Rough figures, taken from calculations and perturbed at random

According to approximate HSE06, Sr on Hf's site next to Sr on Hf's site in HfO2 [Pca21] has a neutral complex dissociation energy of 0.34 eV. At the approximate HSE06 level, a complex of a single Y atom replacing Al and C substituting for N at nearest-neighbour separation in 2H-AlN shows a binding energy of the -1 complex of -0.55 eV. According to approximate HSE06, a pair made of a silicon-on-carbon antisite and a vanadium atom occupying a silicon lattice site in 4H-SiC [P6_3mc] has a transition level above valence band (+2/+1) of 0.37 eV. According to approximate HSE06, an Y atom occupying an Al site beside Si substituting for Al in α-Al2O3 has a CBM-referenced depth of ε(+1/-1) of 0.77 eV. At the approximate HSE06 level, the nearest-neighbour configuration of W on the In sublattice and the H_i defect in bixbyite In2O3 [Ia-3] shows a binding energy (positive if they attract) (Fermi level at mid-gap) of -0.86 eV. According to approximate HSE06, In in interstitial configuration, q = +1 in germanium has a kinetic barrier to long-range diffusion (in all three dimensions) of 1.56 eV. According to approximate HSE06, the Sr_Hf-W_Hf complex in Hf0.5Zr0.5O2 in hafnia's polar orthorhombic form, with Hf and Zr in alternate (001) planes (remark: the host may rearrange around Sr_Hf–W_Hf(+3); the host may rearrange around Sr_Hf–W_Hf(+2)) has a +3/+2 transition level relative to the CBM (downward) of 5.38 eV. At the approximate HSE06 level, P on Si's site next to interstitial Si in silicon (remark: P_Si–Si_i(0) has rearranged away from the named sites; P_Si–Si_i(-1) has rearranged away from the named sites) shows a transition level above valence band (0/-1) of 1.27 eV. At the approximate HSE06 level, the first-neighbour pair formed by one Te atom in place of a host As atom and an empty Ga lattice site in cubic GaAs shows a transition level above valence band (0/-1) of 0.15 eV. According to approximate HSE06, the first-neighbour pair formed by the C_Si substitutional defect and P substituting for Ge in zinc-blende SiGe (an ordered alloy) (remark: C_Si–P_Ge(0) can rearrange into a lower defect; C_Si(0) can rearrange into a lower defect) has a binding energy associated with C_Si(0) + P_Ge(+1) + e⁻ → C_Si–P_Ge(0) of -0.11 eV.